Approximate values from a learned model for possibly hypothetical materials (not calculations):

Crystal  Symmetry  Case  Method  Remark  Result
Sr2Si2Se2S3 (11-20) surface  R3m  from the bulk band edges  ML-HSE06  -  ionisation energy 5.13 eV
GaAs0.25Sb0.75/Al0.0625Ga0.9375As0.0625Sb0.9375 (substrate: In0.25Al0.75As(001))  -  -  ML-HSE06 + spin-orbit coupling  this method failed a lab check  barrier height for electrons going from GaAs0.25Sb0.75 to Al0.0625Ga0.9375As0.0625Sb0.9375 0.06 eV
In0.875Ga0.125As0.25P0.75/Hg0.625Cd0.375S0.875Se0.125 (substrate: GaSb(001))  -  -  ML-HSE06 + spin-orbit coupling  this method failed a lab check  barrier height for electrons going from In0.875Ga0.125As0.25P0.75 to Hg0.625Cd0.375S0.875Se0.125 -0.52 eV
Ag3VSe2S2 (100) surface  Cmm2  -  ML-r²SCAN+rVV10  -  surface energy 0.36 J/m2
NaCa2Ga4(CO3)4(OH)8Cl  P4/nmm  -  ML-HSE06  -  predicted E_g 6.20 eV
a-Ge25Te4Se71 (at.%)  -  -  ML-r²SCAN with HSE06's shift  a learned potential made the glass; this method failed a lab check  predicted Tauc gap 1.66 eV
ZnSe(111)A [F-43m]/CuBS2(101) [I-42d] heterojunction  -  -  ML-r²SCAN+rVV10 with HSE06 band edges  -  barrier height for holes going from ZnSe to CuBS2 -0.13 eV
GeTe (germanium monotelluride)  I2_13  (111) surface plane  ML-r²SCAN+rVV10  -  ionisation energy 4.84 eV
calcium tin oxide (Ca3SnO)  Pm-3m  Cl at the O position (Cl_O)  an ML model of the study of a defect (r²SCAN, against HSE06's band edges)  further charges may be stable  mid-gap defect formation energy in the most favourable chemical-potential limit 1.46 eV
BaAu2(CO3)2  P-3  -  ML-HSE06  -  predicted E_g 3.49 eV
thorium technetium germanide (Th2Tc3Ge)  C2/m  -  ML-r2SCAN  -  formation enthalpy -0.36 eV/atom
KIn2Sb3  P-421m  (100) surface  ML-r²SCAN+rVV10  -  surface energy 0.47 J/m2
VIr deposited on InAlP2(110)  -  -  ML-r2SCAN  -  interface energy E_int 0.91 J/m2
a-Al0.62Ba0.26Si0.12O1.112N0.212  -  -  ML-r²SCAN+rVV10  a learned potential made the glass  energy of formation from the elements -2.90 eV/atom
Al3Tc2AgRu2O13  P3c1  -  ML-r2SCAN  -  predicted E_g 0.17 eV
BiIn2O3F3 (001) surface  P2_12_12  -  ML-r²SCAN+rVV10  -  ionisation energy 6.70 eV
bismuth copper oxide (BiCu2O4)  I4_1/a  -  ML-HSE06  -  predicted E_g 1.08 eV
iron rhodium boride (FeRh2B4)  P2_1/c  -  ML-r2SCAN  -  K_0 257 GPa
C32H28Cl2CuN4  P-1  -  ML-r²SCAN+rVV10  -  formation enthalpy -0.04 eV/atom
strontium tin oxide (Sr3Sn2O7)  I4/mmm  (001) surface plane, from the bulk band edges  ML-HSE06  -  ionisation energy 5.35 eV
MgF2(110) (rutile type) with a Sn(100) overlayer  -  -  ML-r²SCAN+rVV10 with HSE06 band edges  -  n-type Schottky barrier 2.65 eV
Pnma Bi2S3(100) on Pn-3m Cu2O(111)  -  -  ML-r²SCAN+rVV10 with HSE06 band edges  -  barrier height for holes going from Bi2S3 to Cu2O -1.03 eV
cesium barium niobium fluoride (CsBa10Nb7F56)  R-3m  (10-11) surface plane, from the bulk band edges  ML-HSE06  -  ionisation energy 10.01 eV
strontium gold arsenide (Sr2AuAs)  R-3m  (0001) surface plane  ML-r²SCAN+rVV10  -  ionisation energy 3.94 eV
Ti2AlN(0001) [P6_3/mmc]/HfSe3(001) [P2_1/m] junction  -  -  ML-r²SCAN+rVV10  this method failed a lab check  interface separation energy 3.18 J/m2
intermetallic ZrCr7 (113) surface  P4/mmm  -  ML-r2SCAN  -  WF 3.85 eV
K4Rb4Re7TcO32  C2/c  -  ML-r2SCAN  -  ε(0) 5.71
intermetallic AgTiAl  Immm  neutral vacancy on the Al sublattice (V_Al), Al-rich  ML-r2SCAN  -  formation enthalpy 2.04 eV
cobalt gold nitride (Co15Au5N4)  P-3m1  -  ML-HSE06  -  formation enthalpy 0.04 eV/atom
MgSiN2(010) [Pna2_1]/InGaZnO4(11-20) [R3m] junction  -  -  ML-r²SCAN+rVV10  this method failed a lab check  interface separation energy 2.04 J/m2
NbN(100)/single-layer WSSe (Se side down) contact  -  -  ML-r²SCAN+rVV10 with HSE06 band edges  this method failed a lab check  n-type Schottky barrier 0.35 eV
amorphous Sn40Se60  -  -  ML-r2SCAN  a learned potential made the glass  static relative permittivity ε_r 27.9